Approximate values from a learned model for real and hypothetical materials.

crystal & space group & system & theory & formation energy of a close antisite pair [eV] \\
\hline
tetragonal Ca2NiRu3B4 & P-4m2 & (Ni_Ru + Ru_Ni) defect complex, charge: 0 & ML-r²SCAN & -0.17 \\
rhombohedral ordered ZnS0.25Se0.75 & R3m & (S_Zn + Zn_S) defect complex, charge: 0 & ML-r2SCAN+rVV10 & 6.36 \\